Predictions of a model fitted to DFT for materials that may not exist (not first-principles results).

Calculations on HgCuCl4 [P21/c] with ML-r2SCAN meta-GGA yield an Eb (electron polaron) of 133 meV.
With ML-r2SCAN meta-GGA, we obtain for Ba3SrDy8O16 [C2] an Eb (electron polaron) of 155 meV.
With ML-r2SCAN meta-GGA, we obtain for Ra4AgAuO6 [P-1] an Eb (electron polaron) of 149 meV.
Calculations on Ca4Al2Sb2Se3 [P63/mmc] with ML-r2SCAN meta-GGA yield an Eb (electron polaron) of 26 meV.
Calculations on Ba4CaSn5O15 [P4/mmm] with ML-r2SCAN meta-GGA yield an Eb (electron polaron) of 88 meV.
With ML-r2SCAN meta-GGA, we obtain for Y3HgGe8N13 [C2/m] an Eb (electron polaron) of 90 meV.
Calculations on Mg3HgTe4 [P-43m] with ML-r2SCAN+rVV10 and r2SCAN yield an Eb (electron polaron) of 15 meV.
Calculations on Dy2Zn(SeO4)2(TeO3)2 [P-1] with ML-r2SCAN meta-GGA yield an Eb (electron polaron) of 276 meV.
Calculations on YZn2CuS4 [Fd-3m] with ML-r2SCAN meta-GGA yield an Eb (electron polaron) of 32 meV.
With ML-r2SCAN+rVV10 and r2SCAN, we obtain for Cs2Tb6As2Te7 [C2/m] an Eb (electron polaron) of 25 meV.
With ML-r2SCAN meta-GGA, we obtain for zinc metaphosphate [P-31m] an Eb (electron polaron) of 162 meV.
With ML-r2SCAN meta-GGA, we obtain for CaMg2P2 [P-3m1] an Eb (electron polaron) of 38 meV.
Calculations on Cs2Hf(NH2)6 [Pc] with ML-r2SCAN meta-GGA yield an Eb (electron polaron) of 112 meV.
With ML-r2SCAN+rVV10 and r2SCAN, we obtain for BiPS4 [P-1] an Eb (electron polaron) of 44 meV.
Calculations on calcium pyroniobate [Cmc21] with ML-r2SCAN meta-GGA yield an Eb (electron polaron) of 285 meV.
Calculations on Sr2BiPO6 [C2/m] with ML-r2SCAN meta-GGA yield an Eb (electron polaron) of 150 meV.